Estimated by a model fitted to DFT

* zinc-blende AlAs (space group F-43m), Be_Al-Cl_As pair: ML-estimated HSE06 (remark: shallow levels aren't counted) +1/0 ionization level above the VBM 1.73 eV
* 2H-WSe2 (space group P63/mmc), first-neighbour pair formed by substitutional O on the Se site and Na at a site normally held by W: ML-HSE06 (remark: shallow levels aren't counted) 0/-1 level relative to the VBM 0.3 eV
* C (space group Fd-3m), Be_C-O_i complex: ML-predicted HSE06 (remark: shallow levels aren't counted) energy of the 0/-1 transition above the valence band top 2.61 eV
* zinc-blende ZnS (space group F-43m), silver in place of one zinc atom next to cadmium substituting for zinc: estimated HSE06 (remark: shallow levels aren't counted) position of the +1/0 level above the VBM 0.13 eV
* Hf0.5Zr0.5O2 in hafnia's polar orthorhombic form, with Hf and Zr in alternate (001) planes, nearest-neighbor pair of Si in place of one O atom and La on the Hf site: ML-predicted HSE06 (remark: shallow levels aren't counted) (-2/-3) level measured from the valence band maximum 3.83 eV
* 2H-MoS2 (space group P63/mmc), first-neighbour pair formed by the P_Mo substitutional defect and one W atom in place of a host Mo atom: surrogate HSE06 (remark: shallow levels aren't counted) ε(0/-1) above the valence band maximum 0.28 eV
* α-quartz GeO2 (space group P3121), nearest-neighbor pair of a Fe atom at an interstitial site and a missing O atom: surrogate HSE06 (remark: shallow levels aren't counted) transition level above valence band (+2/+1) 2.38 eV
* wurtzite GaN, nearest-neighbour pair of one Li atom in an interstitial position and an interstitial F atom: ML-estimated HSE06 (remark: shallow levels aren't counted) transition level above valence band (+2/0) 0.28 eV
* HfO2 (space group Pca21), Ba on Hf's site next to interstitial H: surrogate HSE06 (remark: shallow levels aren't counted) position of the -1/-3 level above the VBM 4.12 eV
* germanium, interstitial Cl next to interstitial Cr: ML-HSE06 (remark: shallow levels aren't counted) +2/+1 ionization level above the VBM 0.12 eV
* Si2N2O (space group Cmc21), Cl_O-Se_O pair: ML-predicted HSE06 (remark: shallow levels aren't counted) ε(+1/-1) above the valence band maximum 4.42 eV
* zinc-blende CdTe, Ga on Cd's site next to interstitial Mn: ML-HSE06 (remark: shallow levels aren't counted) position of the +3/+2 level above the VBM 0.04 eV
* β-Si3N4, Hf at a site normally held by Si with Sc on the Si sublattice as its nearest neighbour: estimated HSE06 (remark: shallow levels aren't counted) 0/-1 ionization level above the VBM 0.68 eV
* zinc-blende ZnSe, interstitial hydrogen beside substitutional titanium on the zinc sublattice: ML-estimated HSE06 (remark: shallow levels aren't counted) ε(+2/+1) referenced to the valence band edge 0.62 eV
* β-Ga2O3, Be at a Ga site next to a N atom at an interstitial site: ML-estimated HSE06 (remark: shallow levels aren't counted) +2/+1 level relative to the VBM 0.77 eV
* 4H-SiC, Sn substituting for Si and Hf substituting for C side by side: estimated HSE06 (remark: shallow levels aren't counted) transition level above valence band (+2/+1) 0.9 eV
* diamond cubic Si (space group Fd-3m), one Mn atom in an interstitial position adjacent to a single Co interstitial: estimated HSE06 (remark: shallow levels aren't counted) ε(+1/0) − E_V 0.81 eV
* rutile SnO2 (space group P42/mnm), In substituting for Sn immediately neighbouring Fe substituting for Sn: ML-predicted HSE06 (remark: shallow levels aren't counted) transition level above valence band (+1/0) 0.66 eV
* wurtzite AlN, Cl replacing a N atom paired with a Cr_i interstitial: ML-HSE06 (remark: shallow levels aren't counted) location of ε(+2/+1) above the valence band edge 4.1 eV
* zinc-blende GaP, interstitial Cl next to interstitial H: ML-estimated HSE06 (remark: shallow levels aren't counted) ε(0/-2) − E_V 1.92 eV
* antiferrodistortive SrTiO3, 1NN complex of a single Fe atom replacing Ti with Hf substituting for Sr: surrogate HSE06 (remark: shallow levels aren't counted) +1/0 level relative to the VBM 2.98 eV
* zinc-blende InP (space group F-43m), one Fe atom in an interstitial position next to Ga occupying one P site: surrogate HSE06 (remark: shallow levels aren't counted) ε(+1/0) − E_V 0.48 eV
* alpha-quartz SiO2, substitutional silicon on the oxygen sublattice paired with tellurium at an oxygen site: ML-HSE06 (remark: shallow levels aren't counted) thermodynamic charge transition level (0/-1) from the valence band 5.5 eV
* alpha-Al2O3 (space group R-3c), vacant Al site with the Sc_Al substitutional defect as its nearest neighbour: ML-predicted HSE06 (remark: shallow levels aren't counted) -1/-2 thermodynamic level (from VBM) 1.81 eV